## BaSi2O5(100) on a Mo(111) substrate
ML-r2SCAN+rVV10 results
remark: this method failed a lab check
work of separation per unit area: 1.1 J/m2